ML estimates (not calculations).

We ran ML-r2SCAN+rVV10 on CsAuPGaS2 [C2/m] and found that its electron effective mass is 0.46 electron masses. We ran ML-r2SCAN+rVV10 on C14H14AgN5O2 [P2/c] and found that its electron effective mass is 4.9 electron masses. When the yttrium gallium molybdenum oxide YGaMoO6 [P-31c] is calculated with ML-r2SCAN meta-GGA, the electron effective mass is 1.15 electron masses. We ran ML-r2SCAN+rVV10 on Cd3Fe4S2I5Br4 [P-4m2] and found that its electron effective mass is 5.7 electron masses. When Li2H6IBrN2 [Cmc21] is calculated with ML-r2SCAN+rVV10, the electron effective mass is 0.40 electron masses. When Cs2MgPo2 [Ibam] is calculated with ML-r2SCAN+rVV10, the electron effective mass is 0.222 electron masses. When AgMn2(PO4)2 [P-1] is calculated with ML-r2SCAN+U, the electron effective mass is 1.91 electron masses. We ran ML-r2SCAN meta-GGA on CaIn2O4 [R3m] and found that its electron effective mass is 0.30 electron masses. When LiAg2Mo3O9F3 [P21/m] is calculated with ML-r2SCAN meta-GGA, the electron effective mass is 4.0 electron masses. We ran ML-r2SCAN meta-GGA on CaB3S5(SH) [Pna21] and found that its electron effective mass is 1.94 electron masses. When Ag2Zn(SCN)4 [C2/c] is calculated with ML-r2SCAN meta-GGA, the electron effective mass is 1.78 electron masses. When ordered Zn0.8Cd0.2Te [Cm] is calculated with ML-r2SCAN+rVV10, the electron effective mass is 0.123 electron masses.